Compound & Space group & Theory & Bulk modulus (K) [GPa] \\
\hline
Ba9MgNb6Zn2O27 & Cm & ML-r²SCAN & 131 \\
orthorhombic Zr$_{3}$SiPd & #62 & ML-r²SCAN & 134 \\
tetragonal SrCoSi & #129 & ML-r²SCAN+rVV10 & 32 \\
Sc2Al2V2PdPt & P63mc & ML-r²SCAN & 126 \\
Sc2Ga3Al & Fmm2 & ML-r²SCAN & 89 \\
HfOsGa & P-62m & ML-r²SCAN & 209 \\
tetragonal Zr$_{3}$Sc$_{27}$Al$_{3}$Fe$_{6}$Pd & #123 & ML-r²SCAN & 68 \\
orthorhombic TiRhSi & #62 & ML-r²SCAN & 199 \\